# Surrogate-model predictions (not first-principles results)

| compound | symmetry | theory | frequency of the highest longitudinal optical (LO) mode at the Γ point [cm^-1] |
|---|---|---|---|
| Ca5Ti2Cu2O11 | P3m1 | ML-DFT (r2SCAN) | 815 |
| monoclinic BaMg3GeN4 | Cm, monoclinic | ML-DFT (r2SCAN) | 745 |
| NiSc4B2O10 | P21/c | ML-r²SCAN+U | 1121 |
| Ba3MgGe2 | Ibam | ML-DFT (r2SCAN) | 227 |
| monoclinic K4Ba2SrCoO6 | C2/c, monoclinic | ML-DFT (r2SCAN) | 535 |
| monoclinic PbMg2MnS4 | Pc, monoclinic | ML-DFT (r2SCAN) | 381 |
| monoclinic Bi2Si2O7 | C2/c, monoclinic | ML-DFT (r2SCAN) | 1092 |
| CaMgO2 | Pna21 | ML-DFT (r2SCAN) | 678 |
| tetragonal Tl4OCl2 | I4/mmm, tetragonal | ML-r²SCAN+rVV10 | 381 |
| trigonal Na2ScInO4 | P-31m, trigonal | ML-DFT (r2SCAN) | 616 |
| tetragonal AgGaGeSe4 | I-4, tetragonal | ML-r²SCAN+rVV10 | 289 |
| ZnCrO(SbO4) | C2/c | ML-r²SCAN+U | 805 |
| ZnCu3O4 | Cmmm | ML-DFT (r2SCAN) | 600 |
| tetragonal Sr5Ag2O8 | I4/mmm, tetragonal | ML-DFT (r2SCAN) | 597 |
| monoclinic MgCd2Se3 | Cc, monoclinic | ML-r²SCAN+rVV10 | 309 |
| orthorhombic Na3NbOS3 | Cmc2_1, orthorhombic | ML-DFT (r2SCAN) | 837 |